Rough figures, taken from calculations and perturbed at random

compound  symmetry  system  method  remark  result
corundum (Al2O3)  -  O interstitial paired with one Cl atom in place of a host O atom at nearest-neighbour distance  approximate HSE06  at or just beyond a band edge in HSE06  transition level above valence band (-1/-3) 8.18 eV
monoclinic ZrO2  -  first-neighbour pair formed by F on the O sublattice and La occupying one Zr site  approximate HSE06  the host may rearrange around F_O–La_Zr(+2)  E_C − ε(+2/+1) 5.53 eV
Ge  -  0 state of interstitially diffusing S, diamond-cubic  approximate HSE06  -  migration barrier (in all three dimensions) 1.22 eV
wurtzite GaN  P63mc  B_Ga-Si_Ga complex  approximate HSE06  -  binding energy when E_F lies at the valence band's top 0.07 eV
zinc-blende GaAs  -  Sn on the Ga sublattice and As on the Ga sublattice on neighbouring sites  approximate HSE06  -  thermodynamic charge transition level (+2/+1) from the valence band 0.85 eV
polar orthorhombic HfO2  -  nearest-neighbour pair of the Al-on-Hf substitution and the Y_Hf substitutional defect  approximate HSE06  -  binding energy of the -2 complex 0.09 eV
β-Si3N4  -  C on N's site next to Ti on Si's site  approximate HSE06  -  pair binding energy for a Fermi level at mid-gap 0.14 eV
InGaZnO4  P2/m  substitutional W on the In site directly beside a vacancy left by a missing Zn atom, an ordered alloy  approximate HSE06  -  ε(+2/+1) referenced to the valence band edge 0.49 eV
diamond cubic Si  -  Al on Si's site next to interstitial C  approximate HSE06  Al_Si–C_i(+1) can rearrange into a lower defect; Al_Si–C_i can rearrange into a lower defect  E(+1/0) − E_VBM 0.86 eV
zinc-blende SiC  -  complex of one N atom in place of a host C atom and substitutional O on the C site at nearest-neighbour separation  approximate HSE06  -  energy of the +3/+2 transition below the conduction band bottom 0.38 eV
rock-salt MgO  -  N on O's site next to N on O's site  approximate HSE06  -  position of the +3/+2 level above the VBM 1.49 eV
zinc-blende GaSb  -  Si on the Sb site paired with Si replacing a Sb atom  approximate HSE06  -  energy gain upon Si_Sb(-1) + Si_Sb(-1) → Si_Sb–Si_Sb(-2) -0.19 eV
CuAu-I ordered InGaAs2  -  Be on Ga's site next to a vacancy of In, an ordered alloy  approximate HSE06  Be_Ga–v_In(0) can rearrange into a lower defect; the host may rearrange around Be_Ga–v_In(0); Be_Ga–v_In can rearrange into a lower defect  transition level above valence band (0/-2) 1.04 eV
bulk hexagonal BN  -  nearest-neighbour configuration of a vacancy left by a missing N atom and the C-on-N substitution  approximate HSE06  C_N–v_N(0) has rearranged away from the named sites  binding energy with pair and constituents neutral 2.72 eV
sinoite (Si2N2O)  -  P_Si-P_Si pair  approximate HSE06  -  binding energy (positive if they attract) (P_Si(+1) + P_Si(+1) → P_Si–P_Si(+2)) -1.05 eV
HfZrO4  -  interstitial N atoms, q = +3, ordered ferroelectric  approximate r2SCAN  -  hopping barrier for long-range diffusion (along [1 -1 0]) 1.04 eV
α-quartz SiO2  -  B at a Si site next to a Li interstitial  approximate HSE06  -  energy released by the reaction B_Si(-1) + Li_i(+1) → B_Si–Li_i(0) 1.05 eV
cubic diamond (C)  -  Si_C substitutional defect and a vacancy left by a missing C atom on neighbouring sites  approximate HSE06  -  depth of the +1/0 level below the CBM 4.97 eV
zinc-blende AlAs  -  H interstitial directly beside Si at a site normally held by Al  approximate HSE06  -  binding energy (positive if they attract) (between neutral defects) 2.17 eV
zinc-blende BAs  -  single Be atom replacing B and the As_B substitutional defect side by side  approximate HSE06  -  fixed-charge binding energy (q = -1) 0.29 eV
β-Ga2O3  -  nearest-neighbour configuration of F on the O sublattice and one O atom in an interstitial position  approximate HSE06  the host may rearrange around F_O–O_i(+2); the host may rearrange around F_O–O_i(+1)  transition level above valence band (+2/+1) 1.19 eV
HfSiO4  I41/amd  B on Si's site next to a vacancy of O  approximate HSE06  -  pair binding energy for a Fermi level at mid-gap 2.67 eV
AlN  -  vacancy-mediated Mg_Al (V_Al partner) in the -4 charge state, wurtzite  approximate r2SCAN  The guest and the vacancy have formal charges of one sign, so they may repel, and be kept together only by the definition  migration energy (within the (0 0 1) plane) 2.53 eV